Machine-learning estimates, not calculations

the TiB (001)/Au (111) interface was studied in estimated r2SCAN+rVV10, where its ideal work of separation equals 3.41 J/m2.
Within estimated r2SCAN+rVV10, Fd-3m LuRh2(100) on Pnma CaMnO3(010) (remark: this method failed a lab check: work of separation) is found to have an ideal work of separation of 3.85 J/m2.
the AlB2-type YSi2 (10-10)/Sc5Si3 (0001) interface was studied in estimated r2SCAN+rVV10, where its ideal work of separation equals 2.68 J/m2.
the Pd7Se4 (010)/Ta5Ge3 (110) interface was studied in estimated r2SCAN+rVV10, where its ideal work of separation equals 3.75 J/m2.
the ScTaO4 (010)/BAs (110) interface was studied in estimated r2SCAN+rVV10, where its ideal work of separation equals 0.52 J/m2.
Within estimated r2SCAN+rVV10, Im-3m Li(100) on P63/mmc Cd(0001) is found to have an ideal work of separation of 1.24 J/m2.
Within estimated r2SCAN+rVV10, the NbSi2 (0001)/YB12 (111) interface is found to have an ideal work of separation of 4.4 J/m2.
Within estimated r2SCAN+rVV10, the Ir (110)/TaSi2 (10-10) interface is found to have an ideal work of separation of 6.09 J/m2.
the AgAlTe2 (110)/CuBSe2 (110) interface was studied in estimated r2SCAN+rVV10, where its ideal work of separation equals 0.33 J/m2.
the YGe (010)/Pt (111) interface was studied in estimated r2SCAN+rVV10, where its ideal work of separation equals 3.79 J/m2.
Within estimated r2SCAN+rVV10, the Cu15Si4 (100)/MgSb2O6 (100) interface (remark: this method failed a lab check: work of separation) is found to have an ideal work of separation of 1.88 J/m2.
the NbAs2 (20-1)/CaO (100) interface was studied in estimated r2SCAN+rVV10 (remark: this method failed a lab check: work of separation), where its ideal work of separation equals 0.67 J/m2.
the Mo5Ge3 (101)/CrB4 (001) interface was studied in estimated r2SCAN+rVV10, where its ideal work of separation equals 3.98 J/m2.
Within estimated r2SCAN+rVV10, the Pt2Ge (10-10)/fcc Co (111) interface is found to have an ideal work of separation of 3.64 J/m2.
Ca (111)/Ta-ended aluminium diboride-structured TaB2 (0001) was studied in estimated r2SCAN+rVV10 (remark: this method has passed no lab check, and failed one on pairs that react), where its ideal work of separation equals 2.14 J/m2.
Within estimated r2SCAN+rVV10, the YbSi2 (11-21)/BaS (100) interface (remark: this method failed a lab check: work of separation) is found to have an ideal work of separation of 0.79 J/m2.
Within estimated r2SCAN+rVV10, the FeNi (101)/BaTe2 (112) interface (remark: this method failed a lab check: work of separation) is found to have an ideal work of separation of 1.61 J/m2.
Fm-3m BaSe(100) on Fm-3m GeTe(100) was studied in estimated r2SCAN+rVV10, where its ideal work of separation equals 0.43 J/m2.
Within estimated r2SCAN+rVV10, the Bi2Te3 (0001)/c-BN (111)A interface is found to have an ideal work of separation of 0.34 J/m2.
Within estimated r2SCAN+rVV10, the YB12 (110)/BaZrO3 (100) interface (remark: this method failed a lab check: work of separation) is found to have an ideal work of separation of 1.8 J/m2.
Within estimated r2SCAN+rVV10, the Cr2AlC (0001)/ScNbO4 (110) interface (remark: this method failed a lab check: work of separation) is found to have an ideal work of separation of 1.99 J/m2.
the V (110)/Cu3Al (021) interface was studied in estimated r2SCAN+rVV10, where its ideal work of separation equals 3.9 J/m2.
the Ta4N5 (001)/hexagonal NbN (10-12) interface was studied in estimated r2SCAN+rVV10, where its ideal work of separation equals 4.03 J/m2.
the Ba2ZrS4 (001)/ZnAl2S4 (100) interface was studied in estimated r2SCAN+rVV10, where its ideal work of separation equals 0.64 J/m2.